According to ML-PBEsol, cubic Co5Al14Mg7Eu (space group Fd-3m, #227) has a bulk resistivity at room temperature of 58 micro-ohm cm.

At the ML-PBEsol+SOC level, orthorhombic Ag2SrBSe4 (space group I222, #23) shows a bulk resistivity at room temperature of 71 micro-ohm cm.